Estimates for ideal, clean interfaces

surrogate r2SCAN+rVV10 run on cubic LaP(100) with a cubic YNi₂(110) overlayer (remark: this method failed a lab check: work of separation) finished: ideal work of separation (W_sep) = 2.23 J/m²
surrogate r2SCAN+rVV10 run on hexagonal YCuO₂(10-10) with a trigonal Ag₂F(10-10) overlayer (remark: this method failed a lab check: work of separation) finished: ideal work of separation (W_sep) = 1.17 J/m²
surrogate r2SCAN+rVV10 run on cubic ZnS(110) with a cubic BaS(100) overlayer finished: ideal work of separation (W_sep) = 0.43 J/m²
surrogate r2SCAN+rVV10 run on N-terminated ε-TaN-structured TaN(11−21)/La(001) interface (remark: this method has passed no lab check, and failed one on pairs that react) finished: separation work = 3.14 J/m²